Predictions of a model fitted to DFT for possibly hypothetical materials:

We ran ML-r2SCAN+rVV10 on Li6MgPd12 in R-3 and found that its shear modulus is 36 GPa.
When the (210) surface of YFe7Sb4MoIr2 in Pmn21 is calculated with ML-DFT (r2SCAN), the surface energy is 1.2 J/m².
We ran ML-r2SCAN+U on Rb2UTaO6 in Fm-3m (remark: without LO-TO splitting) and found that its highest zone-center phonon frequency is 772 cm⁻¹.
When the hexagonal TlInS2(0001)/monoclinic PbTi3O7(001) interface is calculated with ML-r2SCAN+rVV10 (remark: this method failed a lab check), the work of separation is 0.3 J/m².
We ran ML-DFT (r2SCAN) on amorphous B23Ta26Te32Se19 (remark: a learned potential made the glass) and found that its static dielectric constant is 17.
When β-In0.25Ga1.75O3/β-AlIn0.25Ga0.75O3 on β-In0.5Ga1.5O3(−201) is calculated with an ML model of a dielectric-dependent hybrid+SOC (remark: this method failed a lab check), the electron barrier from the first layer into the second is 0.6 eV.
When a neutral Ni vacancy in Ni5Pd4 in Immm (in the nickel-rich limit) is calculated with ML-DFT (r2SCAN), the formation energy is 1.0 eV.
We ran ML-r2SCAN with hybrid band edges on the amorphous Si0.8Ho0.2O1.38N0.35/3C-SiC insulator-semiconductor interface (remark: a learned potential made the glass; this method failed a lab check; 4f levels left out) and found that its electron barrier is 3.2 eV.